At the ML-DFT (r2SCAN) level, the calcium gold silicide Ca3Au2Si (space group Cmmm) shows a resistivity times mean free path along worst axis of 29.0 ×10⁻¹⁶ Ω m². According to ML-DFT (r2SCAN), NiPd6Au2 intermetallic (space group C2/m) has a resistivity times mean free path along worst axis of 14.9 ×10⁻¹⁶ Ω m². At the ML-DFT (r2SCAN) level, La2Au3Pt4Si (space group P-4m2) shows a resistivity times mean free path along worst axis of 31.3 ×10⁻¹⁶ Ω m². At the ML-DFT (r2SCAN) level, Y6Co2Sn4Pd45 intermetallic (space group P3m1) shows a resistivity times mean free path along worst axis of 41.4 ×10⁻¹⁶ Ω m². At the ML-r2SCAN+rVV10 level, Ca2FeGa intermetallic (space group R3m) shows a resistivity times mean free path along worst axis of 39.7 ×10⁻¹⁶ Ω m². According to ML-DFT (r2SCAN), LaNiRu intermetallic (space group I4/mmm) has a resistivity times mean free path along worst axis of 38.1 ×10⁻¹⁶ Ω m². At the ML-DFT (r2SCAN) level, La8Sb2PPtSe4 (space group Cmmm) shows a resistivity times mean free path along worst axis of 56 ×10⁻¹⁶ Ω m². At the ML-DFT (r2SCAN) level, TaPdAu2 (space group P21/m) shows a resistivity times mean free path along worst axis of 25.7 ×10⁻¹⁶ Ω m². At the ML-DFT (r2SCAN) level, Tb4PS2 (space group C2/m) shows a resistivity times mean free path along worst axis of 44.8 ×10⁻¹⁶ Ω m². At the ML-DFT (r2SCAN) level, Sn2CRu4Si4 (space group P3c1) shows a resistivity times mean free path along worst axis of 61 ×10⁻¹⁶ Ω m². According to ML-DFT (r2SCAN), Ti3Al2Cu2Ni2 intermetallic (space group P-6m2) has a resistivity times mean free path along worst axis of 43.8 ×10⁻¹⁶ Ω m². According to ML-DFT (r2SCAN), AuPd2Ga3 intermetallic (space group P-3m1) has a resistivity times mean free path along worst axis of 12.0 ×10⁻¹⁶ Ω m².